Surrogate-model predictions

low quartz (SiO2), C_O-V_Si pair by estimated HSE06 (remark: shallow levels aren't counted) -> transition level above valence band (-1/-2) 5.42 eV
B4 ZnO, extra F atom between lattice sites immediately neighbouring Li substituting for Zn by ML-HSE06 (remark: shallow levels aren't counted) -> thermodynamic 0/-1 level above the valence band 0.95 eV
beta-Si3N4 (space group P63/m), nearest-neighbour pair of the Si_N substitutional defect and a single Ba atom replacing Si by surrogate HSE06 (remark: shallow levels aren't counted) -> 0/-1 level, VBM-referenced 2.85 eV
diamond-cubic Ge (space group Fd-3m), Al on the Ge sublattice immediately neighbouring the Mg_Ge substitutional defect by surrogate HSE06 (remark: shallow levels aren't counted) -> transition level above valence band (-1/-2) 0.3 eV
C (space group Fd-3m), Be_i defect and an interstitial K atom on neighbouring sites by ML-HSE06 (remark: shallow levels aren't counted) -> thermodynamic charge transition level (+1/0) from the valence band 5.06 eV
3C-SiC (space group F-43m), Cl_C-N_Si pair by ML-HSE06 (remark: shallow levels aren't counted) -> thermodynamic charge transition level (+1/0) from the valence band 1.95 eV
zinc-blende GaP (space group F-43m), Se occupying one P site in the first coordination shell of one Re atom in place of a host Ga atom by ML-HSE06 (remark: shallow levels aren't counted) -> energy of the +2/+1 transition above the valence band top 0.4 eV
bixbyite Y2O3, Mn replacing an Y atom beside a Ge_Y substitution by ML-estimated HSE06 (remark: shallow levels aren't counted) -> location of ε(-2/-3) above the valence band edge 5.25 eV
o-HfO2 (space group Pca21), complex of Si at an O site and Sr on the Hf site by surrogate HSE06 (remark: shallow levels aren't counted) -> transition level above valence band (-2/-3) 3.94 eV
rutile SnO2, interstitial Na next to one P atom in place of a host O atom by ML-estimated HSE06 (remark: shallow levels aren't counted) -> thermodynamic +4/+2 level above the valence band 1.16 eV
bixbyite In2O3, F occupying one O site next to the S-on-O substitution by ML-HSE06 (remark: shallow levels aren't counted) -> +7/+5 level relative to the VBM 0.46 eV
monoclinic ZrO2, S replacing an O atom next to a Ti atom occupying a Zr site by ML-estimated HSE06 (remark: shallow levels aren't counted) -> position of the 0/-1 level above the VBM 3.76 eV
rhombohedral LaAlO3, first-neighbour pair formed by Mg on the La sublattice and a single B atom replacing La by ML-predicted HSE06 (remark: shallow levels aren't counted) -> transition level above valence band (+2/+1) 0.33 eV
h-BN (space group P63/mmc), Mg in place of one B atom next to a vacancy on the B site by ML-predicted HSE06 (remark: shallow levels aren't counted) -> thermodynamic charge transition level (+1/0) from the valence band 1.07 eV
θ-Al2O3, scandium in place of one aluminum atom paired with interstitial beryllium by ML-predicted HSE06 (remark: shallow levels aren't counted) -> +2/0 ionization level above the VBM 4.79 eV
wurtzite GaN, nearest-neighbour configuration of a single Ta atom replacing Ga and a single Cu interstitial by ML-predicted HSE06 (remark: shallow levels aren't counted) -> ε(+1/0) referenced to the valence band edge 3.01 eV
beta-Ga2O3 (space group C2/m), H_i-Ni_i complex by ML-estimated HSE06 (remark: shallow levels aren't counted) -> transition level above valence band (+2/+1) 2.76 eV
hafnon (hafnium silicate), vanadium in an interstitial position next to an oxygen vacancy by ML-estimated HSE06 (remark: shallow levels aren't counted) -> transition level above valence band (-1/-2) 6.03 eV
HfZrO4 (space group Pc), Be_Zr-Be_i pair, an ordered alloy by surrogate HSE06 (remark: shallow levels aren't counted) -> energy of the +3/+2 transition above the valence band top 0.41 eV